Estimated by a model fitted to DFT

| compound | theory | remark | work of interfacial separation [J/m^2] |
|---|---|---|---|
| tetragonal Ni3P(100) on top of orthorhombic BaAg2(112) | ML-estimated r²SCAN+rVV10 | - | 2.1 |
| cubic Lu2Ti2O7(100) on top of polar orthorhombic ZrO2(100) | ML-estimated r²SCAN+rVV10 | - | 2.2 |
| body-centered cubic Mo(100) on top of hexagonal Nd(0001) | ML-estimated r²SCAN+rVV10 | - | 3.4 |
| anti-ThCr2Si2-type Gd2BiO2(101) on top of cubic Xe(111) | ML-estimated r²SCAN+rVV10 | this method failed a lab check: work of separation | 0.2 |
| L12 TmIn3(100) on top of triclinic HfZrO4(001) [baddeleyite (001)] | ML-estimated r²SCAN+rVV10 | this method failed a lab check: work of separation | 1.5 |
| α-Ti3AlC2(0001) on top of cubic ZrB12(110) | ML-estimated r²SCAN+rVV10 | - | 5.5 |
| P-6m2 GaSe(0001) on I4/mmm Bi2O2Se(112) | ML-estimated r²SCAN+rVV10 | - | 0.3 |
| hexagonal Nb2GaC(0001) on top of inverse perovskite Ti3InN(111) | ML-estimated r²SCAN+rVV10 | - | 4.1 |
| TaN(10-10) [P-6m2] on top of CrB-type NiB(111) | ML-estimated r²SCAN+rVV10 | - | 1.6 |
| I4/mcm Ta5Si3(110) on P63/m Ti3Se4(10-10) | ML-estimated r²SCAN+rVV10 | - | 2.2 |
| face-centered cubic Al(110) on top of pyrite-type PdAs2(110) | ML-estimated r²SCAN+rVV10 | - | 1.9 |
| B2 HoHg(100) on top of cubic antiperovskite Na3OCl(100) | ML-estimated r²SCAN+rVV10 | this method failed a lab check: work of separation | 2 |